{"formula": "Cs4NbSbS3", "sg": "R3m", "xc": "ML-DFT-r2SCAN", "ion-clamped dielectric constant (r²SCAN)": 4.1}
{"formula": "Cs2BaNa3VO6", "sg": "R3", "xc": "ML-DFT-r2SCAN", "ion-clamped dielectric constant (r²SCAN)": 3.3}
{"formula": "Ag2NiSiS4", "sg": "I-42m", "xc": "ML-r2SCAN and PBEsol+U", "optical dielectric constant": 9}
{"formula": "Sc2Sn5O13", "sg": "Cmcm", "xc": "ML-DFT-r2SCAN", "optical dielectric constant": 4.1}
{"formula": "BaSr2Be4Ge4Co4O21", "sg": "Pmn21", "xc": "ML-DFT-r2SCAN", "optical dielectric constant": 4.1}
{"formula": "Mg2SeO", "sg": "P21/m", "xc": "ML-HSE06, on the structure from r2SCAN+rVV10", "high-frequency dielectric constant (HSE06)": 4.5}
{"formula": "NaNb2CuAgPdO8", "sg": "P21/c", "xc": "ML-DFT-r2SCAN", "optical dielectric constant": 6.7}
{"formula": "Ca4Sb6O19", "sg": "P-1", "xc": "ML-DFT-r2SCAN", "optical dielectric constant": 3.5}
{"formula": "BaGe(BO3)2", "sg": "R-3c", "xc": "ML-DFT-r2SCAN", "ion-clamped dielectric constant (r²SCAN)": 3.1}
{"formula": "Ba2Fe2OTe3", "sg": "P-4m2", "xc": "ML-DFT-HSE06", "optical dielectric constant": 6.7}
{"formula": "BaMgAsH", "sg": "P3m1", "xc": "ML-DFT-r2SCAN", "optical dielectric constant": 6.7}
{"formula": "Ca2Cu2HfSe5", "sg": "P-1", "xc": "ML-PBE0", "optical dielectric constant": 7.5}
{"formula": "Sr3HfO5", "sg": "I4/mcm", "xc": "ML-r2SCAN+U and HSE06", "optical dielectric constant": 3.4}
{"formula": "Li5ScF8", "sg": "C2", "xc": "ML-DFT-HSE06", "optical dielectric constant": 2.0}
{"formula": "Sc3Zn3InN6", "sg": "P63mc", "xc": "ML-DFT-HSE06", "optical dielectric constant": 6.8}
{"formula": "YNb6Fe2Bi3O24", "sg": "Pc", "xc": "ML-HSE06, on the structure from r2SCAN+U", "optical dielectric constant": 5.5}